According to ML-r2SCAN+rVV10 with HSE06 band edges, tetragonal YSi₂(101)/monoclinic Al₂O₃(100) (remark: this method failed a lab check) has an electron barrier of 1.66 eV.

At the ML-r2SCAN with HSE06's shift level, amorphous Si14Ge47Se39 (remark: a learned potential made the glass; this method failed a lab check) shows an estimated Tauc gap of 0.82 eV.

At the ML-r2SCAN level, triclinic ZrHf₇O₁₆ (zirconium hafnium oxide) (P1, No. 1) (for T = 300 K) shows an isotopically pure lattice thermal conductivity of 9.0 W/(m K).

At the ML-r2SCAN+rVV10 level, an Y(0001) contact to PdS₂ monolayer shows a unrelaxed work of separation of 6.06 J/m².

According to ML-r2SCAN with hybrid band edges, a film of a-PNbO₄ on GaN (remark: a learned potential made the glass; this method failed a lab check) has an electron barrier of 1.49 eV.

According to ML-r2SCAN+rVV10, tetragonal Ca₄Sb₂Te (I4̄2d, No. 122) has a formation energy of -1.44 eV/atom.

According to ML-r2SCAN, tetragonal Ba-Rh-Zn-Ga compound Ba₂RhZn₃Ga₄ (P4̄m2, No. 115) has a plasma frequency of 4.21 eV.

According to ML-r2SCAN+rVV10, BaMg2P2 (Fddd) has a bulk modulus of 50.4 GPa.